Surrogate-model predictions

{"formula": "cubic Yb(111) on top of body-centered cubic W(100)", "xc": "ML-estimated r2SCAN+rVV10", "work of separation [J/m²]": 2.65}
{"formula": "tetragonal Zr₃Te(110) on top of orthorhombic CrB(010)", "xc": "ML-estimated r2SCAN+rVV10", "work of separation [J/m²]": 4.82}
{"formula": "Pbcn W2C(101) on Pm-3m HfRu(110)", "xc": "ML-estimated r2SCAN+rVV10", "work of separation [J/m²]": 4.34}
{"formula": "P42/n Nb3Si(110) on P63/mmc Ti(10-11)", "xc": "ML-estimated r2SCAN+rVV10", "work of separation [J/m²]": 4.45}
{"formula": "tetragonal TiAl₃(001) on top of hexagonal Mg(0001)", "xc": "ML-estimated r2SCAN+rVV10", "work of separation [J/m²]": 2.21}
{"formula": "tetragonal Mo₂B(211) on top of tetragonal PbTiO₃(100)", "xc": "ML-estimated r2SCAN+rVV10", "remark": "this method failed a lab check: work of separation", "work of separation [J/m²]": 2.19}
{"formula": "Fm-3m Co2FeAl(100) on I41/amd MoB(001)", "xc": "ML-estimated r2SCAN+rVV10", "work of separation [J/m²]": 4.88}
{"formula": "sulvanite-type Cu₃VSe₄(100) on top of cubic SrTiO₃(100)", "xc": "ML-estimated r2SCAN+rVV10", "work of separation [J/m²]": 1}